Estimates, from a fitted model

For each compound: ML-estimated volume per atom [Å³/atom]; ML-estimated bulk modulus [GPa]; ML-estimated formation enthalpy [eV/atom]
Na2TeAsO11 is 15.54 26.0 -0.9
FTe4Br2 is 30.9 18.3 -0.50
Al3P3H9Si3NO14 is 11.05 40.1 -2.1
BBi2C6H18N is 10.73 13.3 -0.09
Tl3V2NaNb4O17 is 15.09 67 -2.4
K3HoV1.94Fe0.06O8 is 16.28 51 -2.7
Rh2Al2Ce is 18.25 118 -0.9
FeSiO3F is 11.73 89 -2.6